Estimates, from a fitted model

Columns: ML-estimated total thermal conductivity [W/(m K)]; ML-estimated enthalpy of formation [eV atom⁻¹]
monoclinic YWN3 (P2_1/m) is 7.6 -1.07
tetragonal Ce0.9Y0.1OSbSe2 (P4/nmm) is 0.77 -1.79
Mg8Sn3Si is 3.84 -0.26
SeF4 is 1.28 -1.68
K2OsOCl5 is 0.72 -1.46
Li4Mg2Mn6SiS18 is 1.72 -1.02
SrH4SO6 is 1.04 -1.75
Na2AgBiBr6 is 0.287 -1.09
Ba4Hf3S10 is 1.02 -2.12
W3Ca2O8 (C2/m) is 6.0 -2.52
GaTaTe2 is 3.55 -0.46
orthorhombic MgY2S4 (Pnma) is 3.13 -2.18
GeAsSe3 is 1.56 -0.24
InCo0.22Cu0.66Ag0.1Te2 is 1.62 -0.31
HfTcP is 12.0 -1.09
YNi0.98Cu0.02Sb is 2.64 -0.98